Machine-learning estimates, not calculations

When Au(100)/MgAg(110) is calculated with estimated r2SCAN+rVV10, the work of separation W_sep is 2.6 J/m^2.